ML estimates for possibly hypothetical materials

1. monoclinic Mg<sub>18</sub>Co<sub>2</sub>NiO<sub>21</sub> in Pm, #6: ML-r2SCAN+U distance to the next valence band of its spin 0.03 eV
2. orthorhombic CuGaTeSe in I2<sub>1</sub>2<sub>1</sub>2<sub>1</sub>, #24: ML-r2SCAN+rVV10 distance to the next valence band of its spin 0.01 eV
3. monoclinic CdVI<sub>4</sub> in C2/m, #12: ML-r2SCAN+U+rVV10 distance to the next valence band of its spin 0.01 eV
4. tetragonal La<sub>2</sub>GeMoO<sub>8</sub> in I-4, #82: ML-DFT-r2SCAN distance to the next valence band of its spin 0.02 eV